- InSnTi$_6$ (#187): ML-DFT-r2SCAN plasma frequency 1.92 eV
- As$_3$La$_4$N$_2$Sr$_2$ (#139): ML-r2SCAN+rVV10 plasma frequency 1.82 eV
- MgPRu (#65): ML-DFT-r2SCAN unscreened plasma frequency ω$_p$ from the r²SCAN functional 3.78 eV
- Cu$_3$Mg$_2$O$_6$ (#191): ML-DFT-r2SCAN plasma frequency 1.96 eV
- BBa$_5$Cu$_4$NiPd$_8$ (#129): ML-DFT-r2SCAN plasma frequency 2.33 eV
- Cr$_2$La$_8$NbRh$_7$Sn$_4$ (#139): ML-DFT-r2SCAN plasma frequency 2.08 eV
- Co2RuZnNi (P4/mmm): ML-DFT-r2SCAN plasma frequency 4.59 eV
- EuGdZn12Cu12Ru8 (P2/c): ML-DFT-r2SCAN plasma frequency 2.86 eV
- B$_2$GaNi$_4$V (#11): ML-DFT-r2SCAN plasma frequency 2.88 eV
- ScPtGaGe (Cmc21): ML-DFT-r2SCAN plasma frequency 3.73 eV
- GdRu2Al10 (Cmcm): ML-DFT-r2SCAN plasma frequency 2.11 eV
- Be$_2$PTe$_2$ (#156): ML-r2SCAN+rVV10 plasma frequency 3.55 eV
- AgHf$_5$Ti$_4$ (#123): ML-DFT-r2SCAN plasma frequency 2.82 eV
- CaRu6Ge4 (P-6m2): ML-DFT-r2SCAN plasma frequency 3.00 eV
- CoHf$_6$N$_4$ (#63): ML-DFT-r2SCAN plasma frequency 3.08 eV
- Ba$_2$Sb$_3$W (#166): ML-DFT-r2SCAN plasma frequency 2.76 eV
- Fe$_2$NbRh$_3$ (#12): ML-DFT-r2SCAN plasma frequency 3.24 eV
- Ge$_7$Ni$_{16}$Zr$_6$ (#225): ML-DFT-r2SCAN plasma frequency 1.97 eV
- Ba$_2$Ga$_6$NiRu (#166): ML-r2SCAN+rVV10, from the Fermi surface mean plasma frequency 2.26 eV
- Ga$_2$Ir$_2$Mg$_2$PtTi$_2$Zn$_4$ (#216): ML-DFT-r2SCAN plasma frequency 2.52 eV
- Ag$_5$AlNb$_{14}$PtV (#65): ML-DFT-r2SCAN plasma frequency 3.31 eV
- Ga4Ta3Cu (P4/mmm): ML-DFT-r2SCAN plasma frequency 4.43 eV
- CoSi$_2$Ti$_2$ (#127): ML-DFT-r2SCAN plasma frequency 2.20 eV
- CrMn2Ni9 (P4/mmm): ML-DFT-r2SCAN plasma frequency 3.99 eV
- Sc12Mn5Zn5Pt (Cmmm): ML-DFT-r2SCAN plasma frequency 2.49 eV
- GaMgZr$_2$ (#123): ML-DFT-r2SCAN plasma frequency 3.83 eV
- RbZr (#187): ML-DFT-r2SCAN plasma frequency 2.43 eV
- WRu27Si26 (C2/m): ML-DFT-r2SCAN plasma frequency 3.48 eV
- Co$_4$FeNi$_3$ (#187): ML-DFT-r2SCAN plasma frequency 6.31 eV
- La$_3$Mg$_4$Pd$_4$ (#2): ML-DFT-r2SCAN plasma frequency 2.80 eV
- AsMn$_5$Rh$_6$ (#71): ML-DFT-r2SCAN plasma frequency 3.00 eV
- N$_4$NbTiZr (#38): ML-DFT-r2SCAN plasma frequency 3.37 eV